glassy Ge$_{52}$Si$_{15}$Sb$_{4}$S$_{29}$
functional: ML-r²SCAN with HSE06's shift
remark: a learned potential made the glass; this method failed a lab check
estimated optical band gap E$_{g}$ from the Tauc plot: 0.73 eV

amorphous Zr62Al38 oxide
functional: ML-r²SCAN with HSE06's shift
remark: a learned potential made the glass; this method failed a lab check
estimated optical band gap E$_{g}$ from the Tauc plot: 5.28 eV

glassy Ga$_{12}$Ge$_{19}$Te$_{18}$Se$_{51}$
functional: ML-r²SCAN with HSE06's shift
remark: a learned potential made the glass; this method failed a lab check
estimated optical band gap E$_{g}$ from the Tauc plot: 1.14 eV

amorphous Si59Zr41 oxynitride with 39% N
functional: ML-r²SCAN with HSE06's shift
remark: a learned potential made the glass; this method failed a lab check
estimated optical band gap E$_{g}$ from the Tauc plot: 3.78 eV

glassy Sn$_{30}$As$_{30}$Te$_{22}$Se$_{18}$
functional: ML-r²SCAN with HSE06's shift
remark: a learned potential made the glass; this method failed a lab check
estimated optical band gap E$_{g}$ from the Tauc plot: 0.46 eV

amorphous Cr70La30 oxide
functional: ML-r²SCAN with HSE06's shift
remark: a learned potential made the glass; this method failed a lab check
estimated optical band gap E$_{g}$ from the Tauc plot: 3.89 eV

glassy Zn$_{45}$Ge$_{32}$Se$_{23}$
functional: ML-r²SCAN with HSE06's shift
remark: a learned potential made the glass; this method failed a lab check
estimated optical band gap E$_{g}$ from the Tauc plot: 0.97 eV

glassy Si$_{0.73}$Ba$_{0.27}$O$_{0.548}$N$_{0.788}$
functional: ML-r²SCAN with HSE06's shift
remark: a learned potential made the glass; this method failed a lab check
estimated optical band gap E$_{g}$ from the Tauc plot: 4.32 eV

amorphous Si60Ca22Zr18 oxynitride with 55% N
functional: ML-r²SCAN with HSE06's shift
remark: a learned potential made the glass; this method failed a lab check
estimated optical band gap E$_{g}$ from the Tauc plot: 3.76 eV

glassy Ge$_{16}$As$_{51}$Se$_{33}$
functional: ML-r²SCAN with HSE06's shift
remark: a learned potential made the glass; this method failed a lab check
estimated optical band gap E$_{g}$ from the Tauc plot: 1.12 eV

amorphous Ge62Sb19Se12Te7
functional: ML-r²SCAN with HSE06's shift
remark: a learned potential made the glass; this method failed a lab check
estimated optical band gap E$_{g}$ from the Tauc plot: 0.31 eV

amorphous Hf41Y30Al29 oxide
functional: ML-r²SCAN with HSE06's shift
remark: a learned potential made the glass; this method failed a lab check
estimated optical band gap E$_{g}$ from the Tauc plot: 5.65 eV

glassy 49.5Al2O3·24.8Na2O·9.2P2O5·16.5SiO2
functional: ML-r²SCAN with HSE06's shift
remark: a learned potential made the glass; this method failed a lab check
estimated optical band gap E$_{g}$ from the Tauc plot: 5.70 eV

glassy Al$_{29}$As$_{16}$Se$_{30}$S$_{25}$
functional: ML-r²SCAN with HSE06's shift
remark: a learned potential made the glass; this method failed a lab check
estimated optical band gap E$_{g}$ from the Tauc plot: 2.27 eV

amorphous Ti69La31 oxide
functional: ML-r²SCAN with HSE06's shift
remark: a learned potential made the glass; this method failed a lab check
estimated optical band gap E$_{g}$ from the Tauc plot: 4.29 eV

glassy Ge$_{23}$Si$_{18}$Te$_{59}$
functional: ML-r²SCAN with HSE06's shift
remark: a learned potential made the glass; this method failed a lab check
estimated optical band gap E$_{g}$ from the Tauc plot: 0.74 eV

glassy (GeO$_{2}$)$_{0.74}$(SiO$_{2}$)$_{0.26}$
functional: ML-r²SCAN with HSE06's shift
remark: a learned potential made the glass; this method failed a lab check
estimated optical band gap E$_{g}$ from the Tauc plot: 5.24 eV

glassy Si$_{0.94}$La$_{0.03}$Ti$_{0.03}$O$_{0.593}$N$_{0.928}$
functional: ML-r²SCAN with HSE06's shift
remark: a learned potential made the glass; this method failed a lab check
estimated optical band gap E$_{g}$ from the Tauc plot: 3.86 eV

amorphous Ge7Se74Te19
functional: ML-r²SCAN with HSE06's shift
remark: a learned potential made the glass; this method failed a lab check
estimated optical band gap E$_{g}$ from the Tauc plot: 1.11 eV

glassy (SiO$_{2}$)$_{0.494}$(B$_{2}$O$_{3}$)$_{0.235}$(ZrO$_{2}$)$_{0.272}$
functional: ML-r²SCAN with HSE06's shift
remark: a learned potential made the glass; this method failed a lab check
estimated optical band gap E$_{g}$ from the Tauc plot: 5.92 eV

glassy (CaO)$_{0.53}$(HfO$_{2}$)$_{0.47}$
functional: ML-r²SCAN with HSE06's shift
remark: a learned potential made the glass; this method failed a lab check
estimated optical band gap E$_{g}$ from the Tauc plot: 5.44 eV

amorphous Hf67Fe33 oxide
functional: ML-r²SCAN with HSE06's shift
remark: a learned potential made the glass; this method failed a lab check
estimated optical band gap E$_{g}$ from the Tauc plot: 4.30 eV

amorphous Hf69Sc25Zr6 oxide
functional: ML-r²SCAN with HSE06's shift
remark: a learned potential made the glass; this method failed a lab check
estimated optical band gap E$_{g}$ from the Tauc plot: 5.40 eV

glassy (ZrO$_{2}$)$_{0.729}$(Al$_{2}$O$_{3}$)$_{0.105}$(HfO$_{2}$)$_{0.166}$
functional: ML-r²SCAN with HSE06's shift
remark: a learned potential made the glass; this method failed a lab check
estimated optical band gap E$_{g}$ from the Tauc plot: 5.21 eV

amorphous Zr60Hf31Ti9 oxide
functional: ML-r²SCAN with HSE06's shift
remark: a learned potential made the glass; this method failed a lab check
estimated optical band gap E$_{g}$ from the Tauc plot: 4.55 eV

amorphous As3P62Se35
functional: ML-r²SCAN with HSE06's shift
remark: a learned potential made the glass; this method failed a lab check
estimated optical band gap E$_{g}$ from the Tauc plot: 1.57 eV

amorphous Al51Ba36B13 oxide
functional: ML-r²SCAN with HSE06's shift
remark: a learned potential made the glass; this method failed a lab check
estimated optical band gap E$_{g}$ from the Tauc plot: 5.33 eV

glassy (HfO$_{2}$)$_{0.66}$(SiO$_{2}$)$_{0.17}$(GeO$_{2}$)$_{0.09}$(ZrO$_{2}$)$_{0.08}$
functional: ML-r²SCAN with HSE06's shift
remark: a learned potential made the glass; this method failed a lab check
estimated optical band gap E$_{g}$ from the Tauc plot: 5.51 eV

amorphous Sb9S3Te40Se48
functional: ML-r²SCAN with HSE06's shift
remark: a learned potential made the glass; this method failed a lab check
estimated optical band gap E$_{g}$ from the Tauc plot: 0.77 eV

glassy Sn$_{43}$In$_{9}$Te$_{48}$
functional: ML-r²SCAN with HSE06's shift
remark: a learned potential made the glass; this method failed a lab check
estimated optical band gap E$_{g}$ from the Tauc plot: 0.41 eV

amorphous Hf56Ga25Pb19 oxide
functional: ML-r²SCAN with HSE06's shift
remark: a learned potential made the glass; this method failed a lab check
estimated optical band gap E$_{g}$ from the Tauc plot: 3.99 eV

glassy Ga$_{38}$Ge$_{16}$Se$_{46}$
functional: ML-r²SCAN with HSE06's shift
remark: a learned potential made the glass; this method failed a lab check
estimated optical band gap E$_{g}$ from the Tauc plot: 1.15 eV